Rough figures, taken from calculations and perturbed at random.

The predicted migration barrier (in all three dimensions) for interstitial Al (Alᵢ) diffusion in cuprite cuprous oxide (+1 charge state) (remark: The r2SCAN search in the smaller supercell gave a path whose top lies 0.6 eV above this path's highest saddle in that same cell; r2SCAN's barrier changed by +0.35 eV from the smaller supercell to the larger, so it may not be converged in the cell's size; In r2SCAN a form with the displaced host atom further from the guest, or the host further rearranged, lies up to 0.2 eV below the lowest compact form), using approximate HSE, is about 0.36 eV.
The short answer is that the approximate r²SCAN migration barrier (in all three dimensions) for Sb migration by the interstitial mechanism in BeO (P63mc, wurtzite, charge +3) (remark: In r2SCAN a form with the displaced host atom further from the guest, or the host further rearranged, lies up to 0.1 eV below the lowest compact form) is about 2.08 eV.
The migration barrier (along [0 0 1]) for interstitial Au (Auᵢ) diffusion in polar orthorhombic hafnium oxide (-1 charge state) (remark: In r2SCAN a form with the displaced host atom further from the guest, or the host further rearranged, lies up to 0.1 eV below the lowest compact form), according to approximate r²SCAN, is about 1.3 eV.
Using approximate HSE, we find that the migration barrier (along [1 0 0]) for Ru migration by the interstitial mechanism in GeO2 (P42/mnm, rutile, charge +2) is about 3.09 eV.
In this work, the migration barrier (in all three dimensions) for diffusion of the Be(Al)-V(Al) complex in zinc-blende aluminum arsenide (-4 charge state) (remark: The guest and the vacancy have formal charges of one sign, so they may repel, and be kept together only by the definition) at the approximate r²SCAN level is 1.53 eV.
When diffusion of the Ge(Al)-V(Al) complex in corundum alumina (-2 charge state) is treated with approximate HSE, the migration barrier (within the (0 0 1) plane) is 2.46 eV.
Next is diffusion of the Ag(Ti)-V(Ti) complex in hcp titanium, where approximate r²SCAN puts the migration barrier (within the (0 0 1) plane) at about 1.17 eV.
Modelling interstitial Ru (Ruᵢ) diffusion in zircon-type hafnium silicate (+1 charge state, unpaired electrons: 1) (remark: If the spin changes on the way, to 3 unpaired electrons, the barrier in r2SCAN could be as low as 1.05 eV; If the spin changes on the way, to 3 unpaired electrons, the barrier in HSE06 could be as low as 1.08 eV) with approximate HSE, one finds that the migration barrier (along [0 0 1]) is about 1.24 eV.
Checked the approximate HSE migration barrier (along [0 1 0]) for interstitial Fe (Feᵢ) diffusion in ordered crystalline IGZO (+2 charge state, unpaired electrons: 4) and got about 0.00 eV.
Question: For interstitial Zr (Zrᵢ) diffusion in zinc-blende cadmium telluride (+2 charge state, unpaired electrons: 2) (remark: The search reached its limit of time before it had tried every likely hop, so a lower path is likelier than usual; If the spin changes on the way, to 0 unpaired electrons, the barrier in r2SCAN could be as low as 0.86 eV), what is the migration barrier (in all three dimensions) in approximate r²SCAN? Answer: 1.38 eV.
According to approximate HSE, the migration barrier (in all three dimensions) for interstitial Ga (Gaᵢ) diffusion in zinc-blende boron nitride (+1 charge state) equals about 5.37 eV.
[approximate HSE] The migration barrier (along [0 1 0]) for diffusion of the Cl(O)-V(O) complex in θ-alumina (+1 charge state) (remark: At the highest saddle the closed shell isn't the lowest electronic state) is about 4.5 eV.
Note that the approximate r²SCAN migration barrier (in all three dimensions) for diffusion of the Nb(Rh)-V(Rh) complex in fcc rhodium is 1.85 eV.
